Surrogate-model predictions

| formula | method | remark | work of separation [J m⁻²] |
|---|---|---|---|
| hexagonal Y<sub>5</sub>Ge<sub>3</sub>(0001)/cubic Li(110) | ML-r2SCAN+rVV10 | - | 1.41 |
| hexagonal PrBr<sub>3</sub>(11-20)/hexagonal Na<sub>3</sub>Sb(0001) | ML-r2SCAN+rVV10 | - | 0.32 |
| R-3c Al2O3(0001) on R-3 Y6WO12(10-11) | ML-r2SCAN+rVV10 | - | 2.27 |
| cubic Rh(110)/cubic Mo(100) | ML-r2SCAN+rVV10 | - | 5.37 |
| rhombohedral B(11-20)/tetragonal ZrO<sub>2</sub>(100) | ML-r2SCAN+rVV10 | - | 2.53 |
| cubic YNiSb(100)/tetragonal Ga<sub>2</sub>AsP(001) [zincblende (100)] | ML-r2SCAN+rVV10 | - | 1.74 |
| orthorhombic SrZrO<sub>3</sub>(001)/cubic LiAlSi(110) | ML-r2SCAN+rVV10 | - | 1.72 |
| cubic NiMnSb(100)/cubic Y<sub>2</sub>C<sub>3</sub>(100) | ML-r2SCAN+rVV10 | - | 2.39 |
| Im-3m Nb(111) on P-421m BaSe3(100) | ML-r2SCAN+rVV10 | this method failed a lab check: work of separation | 3.79 |
| Fm-3m LaSe(100) on Ima2 Ba2In2O5(100) | ML-r2SCAN+rVV10 | this method failed a lab check: work of separation | 3.03 |
| tetragonal Ni<sub>2</sub>B(101)/hexagonal YSi<sub>2</sub>(10-11) | ML-r2SCAN+rVV10 | - | 3.29 |
| Pm-3m HoMg(100) on I4/mcm Hf2Si(101) | ML-r2SCAN+rVV10 | - | 2.69 |